compound	symmetry	case	functional	surface energy per unit area [J m-2]
SrZn₁₁Ni₃Pt₄(001) slab	No. 119	-	ML-r2SCAN meta-GGA	1.1
Th2Ru	I4/mcm	(211) surface	ML-DFT (PBEsol)	1.3
CaMn(BO3)2	R-3c	(10-11) surface	ML-r2SCAN meta-GGA	1.1
RbLiAgSbS₄(001) slab	No. 82	-	ML-r2SCAN+rVV10	0.4
strontium acetylide(001) slab	No. 71	-	ML-DFT-LDA	0.5
La₃SbSe₂(112̄0) slab	No. 164	-	ML-r2SCAN+rVV10	0.8
ScMo₂Al(110) slab	No. 216	-	ML-r2SCAN meta-GGA	1.9
Ca₄Hg₂N(211) slab	No. 227	-	ML-DFT (PBEsol)	0.7